CaAl₂C₂ (space group P-3m1, #164) / ML-r2SCAN / in-plane electron effective mass m*ab: 0.29 m_e
ScSMn₂O₆ (space group R3, #146) / ML-r²SCAN+U / in-plane electron effective mass m*ab: 2.39 m_e